{"compound": "Ti2FeNi9", "space_group": "P4/mmm, tetragonal", "method": "ML-DFT (r2SCAN)", "plasma frequency ω_p [eV]": 2.3}
{"compound": "cubic NbN(100) on a tetragonal Cu2ZnSnSe4(100) substrate", "method": "ML-r²SCAN+rVV10", "remark": "this method failed a lab check", "W_sep [J/m²]": 1.1}
{"compound": "amorphous Si89C11 at 2.444 g/cm³", "method": "ML-r²SCAN+rVV10", "remark": "a learned potential made the glass", "modulus of elasticity in tension [GPa]": 133}
{"compound": "Na2PdC4", "space_group": "C2/m, monoclinic", "method": "ML-hybrid DFT (HSE06)", "static ε_r": 8}
{"compound": "Er2Si", "space_group": "Pnma, orthorhombic", "method": "ML-DFT (r2SCAN)", "intrinsic resistivity at 300 K [μΩ cm]": 104}
{"compound": "FeNi4Zn3", "space_group": "P2_1, monoclinic", "method": "ML-DFT (r2SCAN)", "bulk modulus [GPa]": 170}
{"compound": "CrTe7O16", "space_group": "P1, triclinic", "method": "ML-r²SCANh", "remark": "without LO-TO splitting", "highest phonon wavenumber at q = 0 (without LO–TO splitting) [1/cm]": 837}
{"compound": "La2Rh2Sn", "space_group": "Immm", "method": "ML-DFT (PBEsol)", "intrinsic resistivity at 300 K [μΩ cm]": 90}